Surrogate-model predictions

compound, method, remark, work of interfacial separation [J/m2]
P4/nmm Ta2Se(001) on a Fd-3m ZrW2(100) substrate, ML-r2SCAN+rVV10, -, 1.9
Fm-3m Pd(110) on a F-43m GaP(110) substrate, ML-r2SCAN+rVV10, this method failed a lab check: work of separation, 2.7
I4/mmm TiGa3(112) on a P4/nmm BiOF(001) substrate, ML-r2SCAN+rVV10, this method failed a lab check: work of separation, 0.9
Im-3m Nb(110) on a Cmcm Pd3S(001) substrate, ML-r2SCAN+rVV10, -, 3.8
P63/mmc NiSb(0001) on a C2/c MgGeO3(11-1) substrate, ML-r2SCAN+rVV10, this method failed a lab check: work of separation, 1.8
R-3 ScCl3(0001) on a C2/c CaGa4O7(100) substrate, ML-r2SCAN+rVV10, -, 0.2
Fm-3m HfN(100) on a P63/mmc SrAgP(10-14) substrate, ML-r2SCAN+rVV10, this method failed a lab check: work of separation, 1.2
P63/mmc BN(0001) on R-3 ZnTiO3(0001), ML-r2SCAN+rVV10, -, 0.5